This document contains no calculations or measurements, only machine-learned estimates of what each named method would give. Some random noise has been added.

In this work, the segregation energy (best interface site versus semiconductor bulk, negative values favour pile-up) for Te occupying one Si site at the boundary between Si(001) and a film of NbAl3 (remark: an idealized interface) at the surrogate r2SCAN level is about -1.4 eV.
Modelling CaO(001) (rock salt structure) coated with TiAl(101), with 10.2 C atoms per square nanometre at the boundary (remark: not checked against measurements) with surrogate r2SCAN, one finds that the relaxed interfacial work of separation is 1.34 J/m2.
Within surrogate r2SCAN, the segregation energy (final minus initial energy as the dopant leaves the semiconductor interior for the best interface site) for an interface between Ru and Ge(111) containing the Sb_Ge substitutional defect (remark: an idealized interface) comes to about -1.1 eV.
Estimated dopant segregation energy (best interface site relative to the semiconductor interior, negative if the interface is preferred) for an extra Cu atom between lattice sites at the interface that Ge(001) forms with VIr3 (remark: an idealized interface) (surrogate r2SCAN): about -1.3 eV.
The predicted work of separation (relaxed, with the impurity staying on whichever surface gives the lower energy) for Ru(0001) in contact with LiF(001) (rock salt structure) across an interface containing B at 0.57 monolayer coverage (remark: this method failed a lab check: a work of adhesion's change between two substrates), using surrogate r2SCAN+rVV10, is about 0.6 J/m2.
For the Cu_i defect at the interface that Ge(110) forms with Hf5Si3 (remark: an idealized interface), the surrogate r2SCAN bulk-to-interface transfer energy (dopant energy at the best interface site minus that in the semiconductor) is -1.4 eV.
The pair binding energy (energy of the isolated neutral defects minus that of the neutral pair) for a single In vacancy immediately neighbouring N on the O sublattice in crystalline InGaZnO4, with Ga and Zn ordered in rows, according to surrogate HSE06, is about 1.4 eV.
Property: interface segregation energy; system: a single O interstitial placed at the Gd3Si5-on-SiGe(110) interface (remark: an idealized interface); surrogate r2SCAN value: about -3.15 eV.
The short answer is that the surrogate r2SCAN relaxed separation work for Ag(001) on α-cristobalite-type SiO2(111) with S impurities at 1.3e15 cm⁻² trapped beneath the film (remark: not checked against measurements) is about 0.33 J/m².
If surrogate r2SCAN+rVV10 is used for the Ru(0001)/rutile-type RuO2(110) stack with 6.8 atoms of Cl per square nanometre between the layers (remark: this method has passed no lab check, and failed one on pairs that react), the resulting relaxed work of separation (impurity left on the energetically preferred surface) is 0.6 J/m2.
For a system consisting of a complex of one vacancy and one Te on adjoining lattice sites in Si after capturing the Zn interstitial, the surrogate HSE06 incremental binding energy (separate cluster and interstitial minus the combined complex, all neutral) is 5.0 eV.
Estimated impurity-modified work of separation for an interface holding 8.7 atoms/nm² of S between Co(0001) and ZrO2(001) (baddeleyite structure) (remark: this method failed a lab check: a work of adhesion's change between two substrates) (surrogate r2SCAN+rVV10): about 0.4 J/m2.
Checked the surrogate r2SCAN+rVV10 relaxed interfacial work of separation for the Sb(0001)/LaOBr(001) (matlockite structure) interface after the addition of 1/3 ML of F (remark: this method failed a lab check: a work of adhesion's change between two substrates) and got 0.5 J/m².
The surrogate r2SCAN data give the work of separation after relaxation for TiN(110) (rock salt structure) coated with Ag(001), with N at an areal density of 10.6 nm^-2 at the boundary (remark: not checked against measurements) as about 1.21 J/m2.
For reference, the surrogate r2SCAN segregation energy (best interface site versus semiconductor bulk, negative values favour pile-up) for Sn at a site normally held by Ge at the interface of ScRu on Ge(001) (remark: an idealized interface) is -0.5 eV.
We consider the amorphous Al2Si2O7/Ge(001) interface with a single As atom replacing Ge (remark: an idealized interface; a learned potential made the glass), for which the surrogate r2SCAN dopant segregation energy (positive if the dopant prefers the semiconductor interior to every interface site) is about -0.5 eV.
